Q: What does ML-r2SCAN+rVV10 with HSE06 band edges give for Pmn2_1 copper zinc silicon sulfide (010) deposited on Pm-3m strontium titanate (110)?
A: The ΔE_v (Cu2ZnSiS4 relative to SrTiO3) is 1.9 eV.

Task: estimate the ML-r2SCAN+rVV10 with HSE06 band edges result for Immm Na2PtO2 (001) deposited on R-3 Y6WO12 (10-11).
Answer: ΔE_v (Na2PtO2 relative to Y6WO12) 2.0 eV

Task: estimate the ML-r2SCAN+rVV10 with HSE06 band edges result for P4/nmm ThOS(001) on I4/mmm Cs2HgO2(001).
Answer: ΔE_v (ThOS relative to Cs2HgO2) -1.4 eV

Q: What does ML-r2SCAN+rVV10 with HSE06 band edges give for Fm-3m lithium sulfide (110) deposited on P6_3/mmc MgMoN2 (10-14), lattice match 2?
A: The ΔE_v (Li2S relative to MgMoN2) is -2.6 eV.

Q: What does ML-r2SCAN+rVV10 with HSE06 band edges give for P3_121 tellurium (10-10) deposited on F-43m gallium arsenide (100), lattice match 2?
A: The ΔE_v (Te relative to GaAs) is 0.3 eV.

Q: What does ML-r2SCAN+rVV10 with HSE06 band edges give for I4_1/amd calcium chromate (100) deposited on Fm-3m strontium fluoride (111)?
A: The ΔE_v (CaCrO4 relative to SrF2) is 1.3 eV.

Q: What does ML-r2SCAN+rVV10 with HSE06 band edges give for Pnnm OsAs2 (010) deposited on P2_1/c strontium pyroborate (001)?
A: The ΔE_v (OsAs2 relative to Sr2B2O5) is 2.4 eV.

Task: estimate the ML-r2SCAN+rVV10 with HSE06 band edges result for P42/mnm MnF2(100) on Pnnm CaCl2(010).
Answer: ΔE_v (MnF2 relative to CaCl2) 0.8 eV

Task: estimate the ML-r2SCAN+rVV10 with HSE06 band edges result for F-43m ScNiSb (110) deposited on F-43m LiAlGe (110).
Answer: ΔE_v (ScNiSb relative to LiAlGe) 0.1 eV

Task: estimate the ML-r2SCAN+rVV10 with HSE06 band edges result for Fm-3m lithium iodide (111) deposited on P2/c yttrium tantalate (010).
Answer: ΔE_v (LiI relative to YTaO4) 2.9 eV

Q: What does ML-r2SCAN+rVV10 with HSE06 band edges give for R-3m KLaO2 (0001) deposited on F-43m Li2AgSb (110)?
A: The ΔE_v (KLaO2 relative to Li2AgSb) is -0.8 eV.

Q: What does ML-r2SCAN+rVV10 with HSE06 band edges give for Pnnm iron diselenide (010) deposited on Fd-3m ZnLa2O4 (100)?
A: The ΔE_v (FeSe2 relative to ZnLa2O4) is 1.8 eV.

Task: estimate the ML-r2SCAN+rVV10 with HSE06 band edges result for Fdd2 TiP2S6 (110) deposited on P-4m2 Si3Ge (112) [diamond structure (110)].
Answer: ΔE_v (TiP2S6 relative to Si3Ge) -1.5 eV

Q: What does ML-r2SCAN+rVV10 with HSE06 band edges give for Pnnm platinum dioxide (010) deposited on Fm-3m calcium fluoride (111)?
A: The ΔE_v (PtO2 relative to CaF2) is 3.0 eV.

Task: estimate the ML-r2SCAN+rVV10 with HSE06 band edges result for Fm-3m NaBr(100) on I-42d AgGaTe2(110).
Answer: ΔE_v (NaBr relative to AgGaTe2) -2.3 eV

Q: What does ML-r2SCAN+rVV10 with HSE06 band edges give for Pnna SnWO4(010) on I41/amd ScPO4(110)?
A: The ΔE_v (SnWO4 relative to ScPO4) is 3.6 eV.

Q: What does ML-r2SCAN+rVV10 with HSE06 band edges give for P2/c GdTaO4(11-1) on R-3m MgAl2Se4(0001) (remark: 4f levels left out)?
A: The ΔE_v (GdTaO4 relative to MgAl2Se4) is -2.6 eV.

Q: What does ML-r2SCAN+rVV10 with HSE06 band edges give for Fdd2 gold(III) oxide (110) deposited on F-43m indium phosphide (110)?
A: The ΔE_v (Au2O3 relative to InP) is -0.7 eV.

Task: estimate the ML-r2SCAN+rVV10 with HSE06 band edges result for P-42_1m barium triselenide (100) deposited on Fm-3m barium magnesium tungstate (110).
Answer: ΔE_v (BaSe3 relative to Ba2MgWO6) 2.0 eV

Task: estimate the ML-r2SCAN+rVV10 with HSE06 band edges result for Fd-3m carbon (100) deposited on P2_12_12_1 germanium difluoride (011).
Answer: ΔE_v (C relative to GeF2) 0.7 eV

Task: estimate the ML-r2SCAN+rVV10 with HSE06 band edges result for Fm-3m lead telluride (100) deposited on I4/mmm Ba2ZnN2 (110).
Answer: ΔE_v (PbTe relative to Ba2ZnN2) 0.4 eV

Task: estimate the ML-r2SCAN+rVV10 with HSE06 band edges result for Fm-3m strontium oxide (100) deposited on C2/c bismuth vanadate (11-1).
Answer: ΔE_v (SrO relative to BiVO4) 0.4 eV

Task: estimate the ML-r2SCAN+rVV10 with HSE06 band edges result for Pnma SrCaSn(001) on P63/mmc GaS(0001).
Answer: ΔE_v (SrCaSn relative to GaS) 2.1 eV

Task: estimate the ML-r2SCAN+rVV10 with HSE06 band edges result for F-43m silicon carbide (110) deposited on F-43m gallium phosphide (110).
Answer: ΔE_v (SiC relative to GaP) -0.8 eV